# Estimates from a network trained on simulations for possibly hypothetical materials

ML-r²SCAN+rVV10 run on Hf18.8La14.5Sc2.9O63.8 glass (remark: a learned potential made the glass) finished: formation energy E_f = -3.8 eV/atom
ML-r²SCAN+rVV10 run on zinc-silicon-tellurium glass (19 at.% Zn, 43 at.% Si and 38 at.% Te) (remark: a learned potential made the glass) finished: formation energy E_f = 0.0 eV/atom
ML-r²SCAN+rVV10 run on Si37.2Zr3.2O17.3N42.3 glass (remark: a learned potential made the glass) finished: formation energy E_f = -1.6 eV/atom
ML-r2SCAN meta-GGA run on glassy iron-titanium-boron (43 at.% Fe, 23 at.% Ti and 34 at.% B) (remark: a learned potential made the glass) finished: formation energy E_f = -0.2 eV/atom
ML-r²SCAN+rVV10 run on Zr21.4Y14.3O64.3 glass (remark: a learned potential made the glass) finished: formation energy E_f = -3.8 eV/atom
ML-r²SCAN+rVV10 run on a-SiBaWOx (Si:Ba:W = 87:10:3) (remark: a learned potential made the glass) finished: formation energy E_f = -3.0 eV/atom
ML-r²SCAN+rVV10 run on arsenic-antimony-tellurium glass (15 at.% As, 37 at.% Sb and 48 at.% Te) (remark: a learned potential made the glass) finished: formation energy E_f = 0.0 eV/atom
ML-r2SCAN meta-GGA run on cobalt-silicon-boron glass (24 at.% Co, 56 at.% Si and 20 at.% B) (remark: a learned potential made the glass) finished: formation energy E_f = 0.1 eV/atom
ML-r2SCAN meta-GGA run on glassy W7Zr3 (remark: a learned potential made the glass) finished: formation energy E_f = 0.3 eV/atom
ML-r²SCAN+rVV10 run on Ti13.7Ta9.2Zr8.9O68.2 glass (remark: a learned potential made the glass) finished: formation energy E_f = -3.3 eV/atom
ML-r²SCAN+rVV10 run on gallium-iron-boron-hydrogen glass (28 at.% Ga, 15 at.% Fe, 23 at.% B and 34 at.% H, mass density 1.733 g cm⁻³) (remark: a learned potential made the glass) finished: formation energy E_f = 0.1 eV/atom
ML-r²SCAN+rVV10 run on amorphous Zr oxynitride with 27% N (remark: a learned potential made the glass) finished: formation energy E_f = -3.1 eV/atom